Sr2TiSnO6 (space group Fm-3m)
functional: ML-r2SCAN shifted to the HSE06 gap
zero-frequency electronic refractive index: 2.02

CaAu₂Zn₂Ge (calcium gold zinc germanide) (space group P3̄m1, no. 164)
functional: ML-r2SCAN
elastic constant C12: 86 GPa

Sr₂PtPbO₆ (strontium platinum lead oxide) (space group R3̄m, no. 166)
functional: ML-r2SCAN shifted to the HSE06 gap
energy at which direct absorption first reaches 1 per micrometre: 1.96 eV

intermetallic HoAl₂ (space group P6₃/mmc, no. 194)
functional: ML-r2SCAN
remark: probably metallic, and in good metals electrons carry most of the heat
minimum lattice thermal conductivity: 0.90 W/m·K